{"formula": "Au3 Pd4 (0001) surface", "sg": "R-3m", "xc": "ML-DFT (r2SCAN)", "specific surface energy [J/m2]": 1.11}
{"formula": "W(110) deposited on ZrO2(001) (tetragonal zirconia structure)", "xc": "ML-r2SCAN+rVV10 with HSE06 band edges", "n-type Schottky barrier [eV]": 1.37}
{"formula": "Rb7BaSbTe3", "sg": "Immm", "case": "(110) surface", "xc": "ML-r2SCAN+rVV10", "specific surface energy [J/m2]": 0.26}
{"formula": "Pt2 Zn1", "sg": "Pnma", "xc": "ML-hybrid DFT (HSE06)", "predicted energy band gap [eV]": 0.00}
{"formula": "Mn6 Ni1 Sn6 (0001) surface", "sg": "P6/mmm", "xc": "ML-RPBE", "C adsorption energy (RPBE) [eV]": 2.31}
{"formula": "BiAsS2O", "sg": "P-3m1", "xc": "ML-DFT (r2SCAN)", "r2SCAN-calculated ε_inf": 11.8}
{"formula": "As2 La4 Se3 Te3 Y2", "sg": "P-1", "xc": "ML-r2SCAN+rVV10", "elastic shear modulus [GPa]": 26.4}
{"formula": "HfS2", "sg": "P-3m1", "case": "N on S's site, in the growth that favours it most", "xc": "ML-r2SCAN+rVV10 with HSE06 band edges", "remark": "further charges may be stable", "E_form (EF at midgap) [eV]": 0.99}
{"formula": "F15 Pb2 Ra4", "sg": "Pm-3m", "xc": "ML-DFT (r2SCAN)", "formation enthalpy [eV atom⁻¹]": -3.30}
{"formula": "Mn2Fe5Co3Te8", "sg": "Pca21", "xc": "ML-hybrid DFT (HSE06)", "predicted energy band gap [eV]": 0.42}
{"formula": "BaCuO2 (barium cuprate)", "sg": "Cmcm", "xc": "ML-DFT (r2SCAN)", "predicted energy band gap [eV]": 1.06}
{"formula": "TiAl(101) deposited on Li3PO4(110) (lithiophosphate type)", "xc": "ML-r2SCAN+rVV10 with HSE06 band edges", "n-type Schottky barrier [eV]": 3.83}
{"formula": "glassy Ti–Al–O (19.8 at.% Ti, 16.2 at.% Al and 64 at.% O)", "xc": "ML-r2SCAN+rVV10", "remark": "a learned potential made the glass", "Young's modulus E [GPa]": 142}
{"formula": "Hg0.0625Zn0.9375S0.8125Te0.1875/Ge on Ge(110)", "xc": "ML-HSE06 with spin–orbit coupling", "remark": "this method failed a lab check", "conduction band offset (second layer relative to the first layer) [eV]": 0.05}
{"formula": "Ag1 Ir1 Sc1 Zr1", "sg": "F-43m", "xc": "ML-PBEsol with spin–orbit coupling", "resistivity ρ at 300 K [micro-ohm cm]": 37.4}
{"formula": "Pd5 Sb1 Te1", "sg": "P4/mmm", "xc": "ML-DFT (r2SCAN)", "plasma frequency [eV]": 4.77}
{"formula": "cubic Cu3NbS4(110)/orthorhombic BaZnF4(110)", "xc": "ML-r2SCAN+rVV10 with HSE06 band edges", "valence band offset (film relative to the substrate) [eV]": 3.30}
{"formula": "amorphous Te31Si30S39", "xc": "ML-hybrid DFT (HSE06)", "remark": "a learned potential made the glass", "predicted gap without tail states [eV]": 2.43}
{"formula": "body-centered tetragonal In(101) on top of orthorhombic PdSi(101), coincidence cell 3", "xc": "ML-r2SCAN+rVV10", "remark": "this method failed a lab check", "ideal work of separation [J/m2]": 1.84}
{"formula": "CsDyHgTe3", "sg": "Cmcm", "xc": "ML-r2SCAN and r2SCAN+rVV10", "static εr": 13.7}
{"formula": "PtO2 (platinum dioxide)", "sg": "Pbcn", "case": "Sc incorporated on the Pt sublattice, defect formation energy minimized over growth conditions", "xc": "ML-r2SCAN with HSE06 band edges", "remark": "further charges may be stable", "E_form (EF at midgap) [eV]": 0.71}
{"formula": "Ag3 As1 Se4 (110) surface", "sg": "Pmn21", "case": "from the bulk band edges", "xc": "ML-DFT (r2SCAN)", "E_vac − E_VBM [eV]": 5.37}
{"formula": "monoclinic Ga4GeO8(001)/cubic GaN(111)B, coincidence cell 3", "xc": "ML-r2SCAN+rVV10 with HSE06 band edges", "valence band offset (film relative to the substrate) [eV]": -1.59}
{"formula": "LuNbO4 (lutetium niobate)", "sg": "P2/c", "case": "Zr incorporated on the Lu sublattice", "xc": "ML-hybrid DFT (HSE06)", "remark": "further charges may be stable", "(-/0) level relative to the valence band maximum [eV]": 4.76}